Machine-learning estimates, not calculations

{"compound": "wurtzite ZnO", "space_group": "P63mc", "system": "Mg on Zn's site next to Ta on Zn's site", "method": "surrogate HSE", "binding energy (positive if they attract) (Mg_Zn(0) + Ta_Zn(+3) → Mg_Zn–Ta_Zn(+3)) [eV]": 0}
{"compound": "α-Al2O3", "space_group": "R-3c", "system": "lithium-hydrogen pair (Li_Al–H_i)", "method": "estimated HSE", "binding energy (positive if they attract) (Li_Al(0) + H_i(+1) → Li_Al–H_i(+1)) [eV]": 1.12}
{"compound": "monoclinic ZrO2", "space_group": "P21/c", "system": "Mg on Zr's site next to interstitial Be", "method": "ML-HSE", "binding energy (positive if they attract) (Mg_Zr(0) + Be_i(+2) → Mg_Zr–Be_i(+2)) [eV]": 0.58}
{"compound": "aluminum nitride AlN", "system": "titanium-manganese pair (Ti_Al–Mn_i)", "method": "ML-estimated HSE", "binding energy (positive if they attract) (Ti_Al(+1) + Mn_i(0) → Ti_Al–Mn_i(+1)) [eV]": 0.75}
{"compound": "c-BN", "system": "cadmium-beryllium pair (Cd_B–Be_i)", "method": "ML-estimated HSE", "binding energy (positive if they attract) (Cd_B(-1) + Be_i(0) → Cd_B–Be_i(-1)) [eV]": 0.89}
{"compound": "tetragonal TiSrO3", "space_group": "I4/mcm", "system": "rhenium-silicon pair (Re_Sr–Si_Ti)", "method": "ML-predicted HSE", "binding energy (positive if they attract) (Re_Sr(+1) + Si_Ti(0) → Re_Sr–Si_Ti(+1)) [eV]": -0.03}
{"compound": "2H-WSe2", "system": "fluorine-nitrogen pair (F_Se–N_Se)", "method": "ML-HSE", "binding energy (positive if they attract) (F_Se(0) + N_Se(-1) → F_Se–N_Se(-1)) [eV]": 0.39}
{"compound": "Ge", "system": "vacancy-sodium pair (V_Ge–Na_i)", "method": "estimated HSE", "binding energy (positive if they attract) (v_Ge(-1) + Na_i(+1) → v_Ge–Na_i(0)) [eV]": 0.72}
{"compound": "4H-SiC", "system": "oxygen-nitrogen pair (O_Si–N_i)", "method": "surrogate HSE", "binding energy (positive if they attract) (O_Si(0) + N_i(0) → O_Si–N_i(0)) [eV]": 2.88}
{"compound": "baddeleyite-type HfO2", "system": "lithium-hydrogen pair (Li_Hf–H_i)", "method": "estimated HSE", "binding energy (positive if they attract) (Fermi level at the host's own trapped hole's level) [eV]": 0.14}
{"compound": "diamond cubic Si", "space_group": "Fd-3m", "system": "P on Si's site next to interstitial Co", "method": "ML-HSE", "binding energy (positive if they attract) (P_Si(+1) + Co_i(+1) → P_Si–Co_i(+2)) [eV]": -0.53}
{"compound": "rutile GeO2", "system": "carbon-phosphorus pair (C_O–P_Ge)", "method": "ML-predicted HSE", "binding energy (positive if they attract) (C_O(-2) + P_Ge(+1) → C_O–P_Ge(-1)) [eV]": 1.71}
{"compound": "cuprite (Cu2O)", "system": "yttrium-cobalt pair (Y_Cu–Co_i)", "method": "ML-estimated HSE", "binding energy (positive if they attract) (Fermi level at the conduction band's bottom) [eV]": 0.52}
{"compound": "hafnium zirconium oxide HfZrO4", "space_group": "Pc", "system": "aluminum-calcium pair (Al_Hf–Ca_Zr), modeled as an ordered alloy", "method": "surrogate HSE", "binding energy (positive if they attract) (between neutral defects) [eV]": 1.19}
{"compound": "anatase TiO2", "space_group": "I41/amd", "system": "N on O's site next to Si on Ti's site", "method": "estimated HSE", "binding energy (positive if they attract) (Fermi level at the conduction band's bottom) [eV]": 0.11}
{"compound": "gallium antimonide GaSb", "system": "phosphorus-tin pair (P_Ga–Sn_Ga)", "method": "surrogate HSE", "binding energy (positive if they attract) (P_Ga(+2) + Sn_Ga(+1) → P_Ga–Sn_Ga(+3)) [eV]": -0.42}
{"compound": "gallium arsenide GaAs", "system": "antimony-vacancy pair (Sb_Ga–V_Ga)", "method": "ML-estimated HSE", "binding energy (positive if they attract) (between neutral defects) [eV]": 3.27}
{"compound": "hexagonal La2O3", "system": "copper-sodium pair (Cu_La–Na_i)", "method": "ML-HSE", "binding energy (positive if they attract) (Fermi level at mid-gap) [eV]": 1.07}
{"compound": "2H-WS2", "system": "zinc-for-tungsten substitution paired with an interstitial vanadium atom", "method": "ML-estimated HSE", "binding energy (positive if they attract) (between neutral defects) [eV]": 3.48}
{"compound": "gallium nitride GaN", "system": "sulfur-tellurium pair (S_N–Te_N)", "method": "ML-predicted HSE", "binding energy (positive if they attract) (S_N(+1) + Te_N(+1) → S_N–Te_N(+2)) [eV]": -0.39}
{"compound": "beta-Si3N4", "space_group": "P6_3/m", "system": "beryllium-manganese pair (Be_i–Mn_i)", "method": "ML-HSE", "binding energy (positive if they attract) (between neutral defects) [eV]": 1.1}
{"compound": "bixbyite In2O3", "system": "yttrium-potassium pair (Y_In–K_i)", "method": "estimated HSE", "binding energy (positive if they attract) (Y_In(0) + K_i(+1) → Y_In–K_i(+1)) [eV]": 0.06}
{"compound": "zinc blende SiGe", "system": "cadmium-hydrogen pair (Cd_Ge–H_i), modeled as an ordered alloy", "method": "surrogate HSE", "binding energy (positive if they attract) (Cd_Ge(-2) + H_i(+1) → Cd_Ge–H_i(-1)) [eV]": 1.32}
{"compound": "beta-Ga2O3", "space_group": "C2/m", "system": "interstitial Ga next to interstitial vanadium (V, which isn't a vacancy)", "method": "ML-HSE", "binding energy (positive if they attract) (Ga_i(+1) + vanadium_i(+1) → Ga_i–vanadium_i(+2)) [eV]": 0.52}
{"compound": "α-quartz SiO2", "system": "sodium-lithium pair (Na_Si–Li_i)", "method": "ML-estimated HSE", "binding energy (positive if they attract) (between neutral defects) [eV]": 7.71}
{"compound": "indium phosphide InP", "system": "titanium-phosphorus pair (Ti_In–P_i)", "method": "estimated HSE", "binding energy (positive if they attract) (Fermi level at the valence band's top) [eV]": -0.26}
{"compound": "indium gallium zinc oxide InGaZnO4", "space_group": "P2/m", "system": "magnesium-strontium pair (Mg_Zn–Sr_Ga), modeled as an ordered alloy", "method": "ML-estimated HSE", "binding energy (positive if they attract) (Mg_Zn(0) + Sr_Ga(0) → Mg_Zn–Sr_Ga(0)) [eV]": 0.02}
{"compound": "ZrSiO4", "space_group": "I4_1/amd", "system": "carbon-lanthanum pair (C_O–La_Zr)", "method": "surrogate HSE", "binding energy (positive if they attract) (C_O(+6) + La_Zr(-1) → C_O–La_Zr(+5)) [eV]": 2.31}
{"compound": "cubic diamond (C)", "system": "boron-lithium pair (B_C–Li_i)", "method": "estimated HSE", "binding energy (positive if they attract) (Fermi level at the valence band's top) [eV]": 1.53}
{"compound": "calcium fluoride CaF2", "space_group": "Fm-3m", "system": "scandium-fluorine pair (Sc_Ca–F_i)", "method": "surrogate HSE", "binding energy (positive if they attract) (Fermi level at mid-gap) [eV]": 0.72}
{"compound": "molybdenite (MoS2)", "space_group": "P6_3/mmc", "system": "oxygen-silicon pair (O_S–Si_Mo)", "method": "ML-predicted HSE", "binding energy (positive if they attract) (O_S(0) + Si_Mo(-1) → O_S–Si_Mo(-1)) [eV]": 0.24}
{"compound": "rhombohedral AlLaO3", "space_group": "R-3c", "system": "phosphorus-vacancy pair (P_Al–V_La)", "method": "ML-predicted HSE", "binding energy (positive if they attract) (P_Al(+2) + v_La(-1) → P_Al–v_La(+1)) [eV]": 0.67}